These calculated values have been blurred a little, so none is exact

formula, space group, case, theory, remark, result
monoclinic ZrO2, P21/c, "vacancy-assisted diffusion of substitutional Mg on Zr sites, q = -6", approximate r²SCAN, "The guest and the vacancy have formal charges of one sign, so they may repel, and be kept together only by the definition", barrier to migration in the [0 0 1] direction 2.08 eV
Au, Fm-3m, "Co migration by the vacancy mechanism, fcc, on Au's site, paired with a vacancy of Au", approximate r²SCAN, -, 3D migration barrier 0.58 eV
rutile GeO2, P42/mnm, "Fe diffusing interstitially, q = +2", approximate r²SCAN, "At the highest saddle the closed shell isn't the lowest electronic state; If the spin changes on the way, to 4 unpaired electrons, the barrier in r2SCAN could be as low as 0.62 eV; If the spin changes on the way, to 2 unpaired electrons, the barrier in r2SCAN in the smaller cell could be as low as 1.18 eV", barrier to migration in the [0 0 1] direction 2.67 eV
Y3Al5O12, Ia-3d, "C migration by the interstitial mechanism, garnet, charge +4", approximate HSE, -, 3D migration barrier 2.14 eV
GaAs, F-43m, "N migration by the interstitial mechanism, zinc-blende, charge -1", approximate HSE, -, 3D migration barrier 1.52 eV
Y2O3, Ia-3, "Mo migration by the interstitial mechanism, bixbyite, charge +2, unpaired electrons: 2", approximate r²SCAN, "If the spin changes on the way, to 4 unpaired electrons, the barrier in r2SCAN could be as low as 2.21 eV; If the spin changes on the way, to 4 unpaired electrons, the barrier in HSE06 could be as low as 2.28 eV", 3D migration barrier 3.32 eV
ZnSe, F-43m, "N migration by the interstitial mechanism, zinc-blende, charge +1, unpaired electrons: 2", approximate HSE, "If the spin changes on the way, to 0 unpaired electrons, the barrier in r2SCAN could be as low as 0.99 eV; If the spin changes on the way, to 0 unpaired electrons, the barrier in HSE06 could be as low as 1.06 eV; In r2SCAN, in the smaller cell, this record's own spin lies at only 0.99 eV at the highest saddle of the path with 0 unpaired electrons", 3D migration barrier 1.04 eV
wurtzite BeO, P63mc, "K diffusing interstitially, q = +1", approximate r²SCAN, -, ΔEm for migration in the (0 0 1) plane 0.72 eV